Estimates for ideal, clean interfaces

dysprosium (0001)/gadolinium orthogallate (001) junction by ML-predicted r2SCAN+rVV10 (remark: this method failed a lab check: work of separation) → work of separation 2.3 J/m²
tungsten carbide (112̄0)/BaNbO₃ (110) junction by ML-predicted r2SCAN+rVV10 → work of separation 1.9 J/m²